Machine-learning estimates, not calculations

| compound | symmetry | system | functional | remark | result |
|---|---|---|---|---|---|
| silicon | - | B-on-Si substitution and an interstitial Cl atom side by side | ML-HSE06 | - | binding energy (positive if they attract) (between neutral defects) 1.84 eV |
| zinc-blende ZnS | F-43m | beryllium atom at an interstitial site next to an extra, interstitial hydrogen atom | ML-predicted HSE06 | - | energy released by the reaction Be_i(+2) + H_i(-1) → Be_i–H_i(+1) 2.11 eV |
| zircon, ZrSiO4 | - | K on Si's site next to interstitial C | estimated HSE06 | - | neutral binding energy 5.99 eV |
| zinc-blende SiGe | - | Sn in place of one Ge atom paired with a missing Si atom, an ordered alloy | ML-predicted HSE06 | - | binding energy for E_F pinned at the valence band's top 0.72 eV |
| crystalline InGaZnO4, with Ga and Zn ordered in rows | - | sodium atom occupying a zinc site beside substitutional aluminum on the gallium sublattice | estimated HSE06 | - | stabilization energy of the pair in Al_Ga(0) + Na_Zn(+1) → Al_Ga–Na_Zn(+1) 0.03 eV |
| monoclinic HfO2 | - | Ba on Hf's site next to C on Hf's site | surrogate HSE06 | - | binding energy evaluated at the host's own trapped hole's level 1.05 eV |
| monoclinic ZrO2 | P21/c | In on Zr's site next to interstitial Mn | ML-HSE06 | - | binding energy of the +3 complex 1.26 eV |
| beta-Si3N4 | - | Sn atom occupying a Si site paired with a C_i interstitial | estimated HSE06 | shallow levels aren't counted | E(-2/-3) − E_VBM 5.67 eV |
| zinc-blende GaAs | - | Fe_i interstitial beside a Cu_i interstitial | estimated HSE06 | - | Fermi-level-dependent binding energy at mid-gap 0.2 eV |
| Al2O3 | - | interstitially diffusing As carrying total charge +1, corundum | estimated r2SCAN | - | migration barrier 2.19 eV |
| alpha-quartz SiO2 | P3221 | interstitial N beside interstitial Cu | ML-predicted HSE06 | shallow levels aren't counted | transition level for 0/-2 relative to the VBM 6.96 eV |
| wurtzite AlN | P63mc | S_N-Sn_Al complex | surrogate HSE06 | - | charge-neutral pair binding energy 2.07 eV |